ML estimates for materials that may not exist.

When the As (0001)/1L SnSe2 contact is calculated with ML-r2SCAN+rVV10 with HSE06 band edges (remark: this method failed a lab check), the Schottky barrier Φ_n is 0.1 eV.
When the IrO2 (110)/1L BiOBr contact is calculated with ML-r2SCAN+rVV10 with HSE06 band edges (remark: this method failed a lab check), the Schottky barrier Φ_n is 0.1 eV.
We ran ML-r2SCAN+rVV10 with HSE06 band edges on the TiN (100)/1L h-BN contact (remark: this method failed a lab check) and found that its Schottky barrier Φ_n is 1.3 eV.
We ran ML-r2SCAN+rVV10 with HSE06 band edges on the Zr (0001)/1L MoS2 contact (remark: this method failed a lab check) and found that its Schottky barrier Φ_n is 0.8 eV.